L12 Cu3Zn, (111) face by ML-DFT-r2SCAN -> adsorption energy of N by r2SCAN 1.2 eV
face-centered cubic zinc, dilute solid solution of aluminum by ML-DFT-r2SCAN -> heat of solution from its element 0.0 eV